A fitted model's guesses for known or invented materials

## AgNaSiO₃ (No. 19), (1 0 0) surface
ML-r²SCAN results
VBM depth below vacuum: 5.05 eV

## LaSbO₃ (No. 148), (0001) surface
ML-r2SCAN+rVV10 results
VBM depth below vacuum: 5.33 eV